Properties predicted by machine learning (not simulated directly)

According to ML-DFT (r2SCAN), the Al4 Ge2 Sc1 Ta5 (1 1 1) surface [P4/m] has a work function of 4.18 eV.
According to ML-DFT-PBEsol, the (201) surface of Ti3Ge2 [P4/mbm] has a work function of 4.38 eV.
According to ML-DFT-PBEsol, the Cr1 Ta2 (1 1 0) surface [I4/mmm] has a work function of 4.78 eV.
At the ML-DFT (r2SCAN) level, the Ag1 Ni1 Pt2 (2 2 1) surface [P4/mmm] shows a work function of 4.82 eV.
According to ML-DFT (r2SCAN), the Sc2 Zn1 (0 1 0) surface [Cmcm] has a work function of 3.51 eV.
At the ML-DFT (r2SCAN) level, the Ni1 Pd1 Pr2 (1 0 0) surface [P2₁/m] shows a work function of 2.59 eV.
At the ML-DFT (r2SCAN) level, the Rh1 Sr5 (1 0 1) surface [Pnma] shows a work function of 2.54 eV.
At the ML-DFT (r2SCAN) level, the Cr3 Si15 V2 Y12 Zr8 (1 1 0) surface [C2/m] shows a work function of 3.29 eV.